Estimates for ideal, clean interfaces

We ran surrogate r2SCAN+rVV10 on a film of TaN (10-10) (P-62m) on rock-salt TbTe (100) and found that its ideal work of separation (W_sep) is 2.3 J m⁻².

We ran surrogate r2SCAN+rVV10 on a film of 1T'-MoTe2 (001) on orthorhombic Ag2GeS3 (110) (remark: this method failed a lab check: work of separation) and found that its ideal work of separation (W_sep) is 0.3 J m⁻².

When I-42d CuInS2(103) on I-42d CuGaSe2(103) is calculated with surrogate r2SCAN+rVV10, the ideal work of separation (W_sep) is 1.5 J m⁻².

We ran surrogate r2SCAN+rVV10 on a film of MAX-phase Ti2GaN (0001) on tetragonal CdZnTe2 (001) [zincblende (100)] (remark: this method failed a lab check: work of separation) and found that its ideal work of separation (W_sep) is 2.3 J m⁻².

When Fm-3m Al(100) on Cmcm CsCuO(110) is calculated with surrogate r2SCAN+rVV10 (remark: this method failed a lab check: work of separation), the ideal work of separation (W_sep) is 0.4 J m⁻².

We ran surrogate r2SCAN+rVV10 on a film of monoclinic CuAl (10-1) on rhombohedral Ni3S2 (10-11) and found that its ideal work of separation (W_sep) is 1.9 J m⁻².

When a film of hexagonal AlN (11-20) on tetragonal ScPO4 (110) is calculated with surrogate r2SCAN+rVV10, the ideal work of separation (W_sep) is 1.1 J m⁻².

When a film of trigonal Ta2C (0001) on cubic ZrRh3 (111) is calculated with surrogate r2SCAN+rVV10, the ideal work of separation (W_sep) is 5.5 J m⁻².

When a film of hexagonal WC (10-10) on monoclinic CoGe (100) is calculated with surrogate r2SCAN+rVV10, the ideal work of separation (W_sep) is 3.6 J m⁻².

We ran surrogate r2SCAN+rVV10 on I4/mcm CuAl2(211) on Fm-3m TiN(100) and found that its ideal work of separation (W_sep) is 1.5 J m⁻².

We ran surrogate r2SCAN+rVV10 on R-3m Bi(0001) on P63/mmc NbSe2(0001) and found that its ideal work of separation (W_sep) is 0.5 J m⁻².

We ran surrogate r2SCAN+rVV10 on a film of monoclinic Ta6S (10-1) on cubic SrO (100) (remark: this method failed a lab check: work of separation) and found that its ideal work of separation (W_sep) is 1.7 J m⁻².